Crystal	Functional	Remark	n-type Schottky barrier height [eV]
Ni3Sn4–Ge(100) interface	ML-r2SCAN with HSE06 band edges	this method failed a lab check	0.65
HfRh3–AlAs(110) interface	ML-r2SCAN with HSE06 band edges	this method failed a lab check	0.82
ScAg–Cd2SeTe(001) interface	ML-r2SCAN with HSE06 band edges	this method failed a lab check	-0.19
NbPd3–GaN(0001) interface	ML-r2SCAN with HSE06 band edges	this method failed a lab check	1.04
ScAs on Si(110)	ML-r2SCAN with HSE06 band edges	this method failed a lab check	0.47
Ag3Sn on diamond(001)	ML-r2SCAN with HSE06 band edges	this method failed a lab check	4.40
Ni3Sb–GaN(0001) interface	ML-r2SCAN with HSE06 band edges	this method failed a lab check	0.78
VRh3–4H-SiC(000-1) interface	ML-r2SCAN with HSE06 band edges	this method failed a lab check	1.33
Zr2Ni–BAs(001) interface	ML-r2SCAN with HSE06 band edges	this method failed a lab check	1.04
ZrIr3–4H-SiC(0001) interface	ML-r2SCAN with HSE06 band edges	this method failed a lab check	1.45
Y2Au–diamond(111) interface	ML-r2SCAN with HSE06 band edges	this method failed a lab check	4.14
VNi2–Si(110) interface	ML-r2SCAN with HSE06 band edges	this method failed a lab check	0.55
VFe on 4H-SiC(000-1)	ML-r2SCAN with HSE06 band edges	this method failed a lab check	1.33
PtPb4–InGaP2(001) interface	ML-r2SCAN with HSE06 band edges	this method failed a lab check	1.03
HfGa3–Si(100) interface, with N segregated at the interface	ML-r2SCAN with HSE06 band edges	this method failed a lab check	0.31
V2AlC on 6H-SiC(0001)	ML-r2SCAN with HSE06 band edges	this method failed a lab check	0.26